The tabulated ML-estimated hardness of Zr0.27W0.73C is 22 GPa. The tabulated ML-estimated hardness of PrSb2Pd2 is 5.7 GPa. The tabulated ML-estimated hardness of SiBRh is 12 GPa.